Estimates, from a fitted model

For each compound: ML-estimated Debye temperature [K]; ML-estimated CTE [10⁻⁶/K]; ML-estimated volume per atom [Å³]; ML-estimated total thermal conductivity [W/mK]
CaSi2W2C 385 7.8 15.41 13.4
Sr2Mg3As2O2 (I4/mmm) 371 14.1 18.54 2.65
SrCdGe 246 17.4 26.1 1.67
GePt3 237 11.4 14.82 1.50
GaAsS4 239 12.4 23.6 2.74
ScRhMg2 325 14.9 18.59 39.3
NbCuSb 280 11.4 17.56 9.8
Fe0.9Zn0.1Bi2S4 210 12.7 23.3 1.01